Estimated by a model fitted to DFT

tetragonal TiAlN₂(001) [rock salt (100)]/anti-ThCr2Si2-type Gd₂BiO₂(001) by ML-r2SCAN+rVV10 => work of separation (WoS) 1.99 J/m²
cubic TbHg(111)/cubic MgAu(111) by ML-r2SCAN+rVV10 => work of separation (WoS) 2.31 J/m²
trigonal SrMg₂N₂(0001)/trigonal Nd₂O₂Se(0001) by ML-r2SCAN+rVV10 => work of separation (WoS) 0.88 J/m²
Pm-3m YbHg(110) on Ia-3 Y2O3(110) by ML-r2SCAN+rVV10 (remark: this method failed a lab check: work of separation) => work of separation (WoS) 1.83 J/m²